A magnesium-on-sulfur antisite in Mg2Al2S5 [No. 164] (at the allowed chemical potentials that minimize its formation energy) was studied in ML-r2SCAN with HSE06 band edges (remark: further charges may be stable), where its formation energy for EF in the middle of the band gap equals 1.62 eV. Within an ML model of the study of a defect (r2SCAN, against HSE06's band edges), a hydrogen interstitial in ZrSi2O6 [No. 15] (remark: further charges may be stable) is found to have an energy of formation of the defect with the Fermi energy at the gap centre, in the growth limit that favours it of 0.94 eV. Within ML-r2SCAN with HSE06 band edges, a cobalt-for-indium substitution in SrIn2O4 [No. 62] (at the allowed chemical potentials that minimize its formation energy) (remark: further charges may be stable) is found to have a formation energy for EF in the middle of the band gap of 0.90 eV. Within an ML model of the study of a defect (r2SCAN, against HSE06's band edges), a substitutional aluminum atom in Si [No. 63] (remark: further charges may be stable) is found to have an energy of formation of the defect with the Fermi energy at the gap centre, in the growth limit that favours it of 0.63 eV. An iridium-for-boron substitution in Ga3BN4 [No. 8] was studied in an ML model of the study of a defect (r2SCAN, against HSE06's band edges) (remark: further charges may be stable), where its energy of formation of the defect with the Fermi energy at the gap centre, in the growth limit that favours it equals 3.97 eV. A tellurium-site vacancy in Na2MnTe2 [No. 72] (at the allowed chemical potentials that minimize its formation energy) was studied in ML-r2SCAN+rVV10 with HSE06 band edges (remark: further charges may be stable), where its formation energy for EF in the middle of the band gap equals 2.02 eV. Within ML-r2SCAN+rVV10 with HSE06 band edges, a sodium-on-cesium antisite in CsNa2CuS2 [No. 139] (at the allowed chemical potentials that minimize its formation energy) (remark: further charges may be stable) is found to have a formation energy for EF in the middle of the band gap of 0.74 eV. A germanium-for-aluminum substitution in MgAl2S4 [No. 62] (at the allowed chemical potentials that minimize its formation energy) was studied in ML-r2SCAN with HSE06 band edges (remark: further charges may be stable), where its formation energy for EF in the middle of the band gap equals 0.65 eV. A gold interstitial in SrScAlTiO6 [No. 129] was studied in an ML model of the study of a defect (r2SCAN, against HSE06's band edges) (remark: further charges may be stable), where its energy of formation of the defect with the Fermi energy at the gap centre, in the growth limit that favours it equals 6.19 eV. A potassium interstitial in Ba3Fe3TaSi2O14 [No. 150] was studied in an ML model of the study of a defect (r2SCAN, against HSE06's band edges) (remark: further charges may be stable), where its energy of formation of the defect with the Fermi energy at the gap centre, in the growth limit that favours it equals 1.37 eV. Within ML-r2SCAN with HSE06 band edges, a fluorine-site vacancy in V2OF8 [No. 15] (at the allowed chemical potentials that minimize its formation energy) (remark: further charges may be stable) is found to have a formation energy for EF in the middle of the band gap of -0.01 eV. Within ML-r2SCAN with HSE06 band edges, the gadolinium self-interstitial in Na3GdF6 [No. 14] (at the allowed chemical potentials that minimize its formation energy) (remark: further charges may be stable) is found to have a formation energy for EF in the middle of the band gap of -1.90 eV. Ti vacancy in Cu2TiO4 [P4322] was studied in an ML model of the study of a defect (r2SCAN, against HSE06's band edges) (remark: further charges may be stable), where its energy of formation of the defect with the Fermi energy at the gap centre, in the growth limit that favours it equals 3.39 eV. Within an ML model of the study of a defect (r2SCAN, against HSE06's band edges, with one trapped carrier's self-interaction removed), a hydrogen interstitial in Ni4Ta2O9 [No. 165] (remark: further charges may be stable) is found to have an energy of formation of the defect with the Fermi energy at the gap centre, in the growth limit that favours it of 1.07 eV. A lithium-for-zinc substitution in CdZn2Se3 [No. 9] was studied in an ML model of the study of a defect (r2SCAN+rVV10, against HSE06's band edges, with one trapped carrier's self-interaction removed) (remark: further charges may be stable), where its energy of formation of the defect with the Fermi energy at the gap centre, in the growth limit that favours it equals 0.11 eV. A phosphorus-for-sulfur substitution in BS2 [No. 14] (at the allowed chemical potentials that minimize its formation energy) was studied in ML-r2SCAN+rVV10 with HSE06 band edges (remark: further charges may be stable), where its formation energy for EF in the middle of the band gap equals 1.30 eV.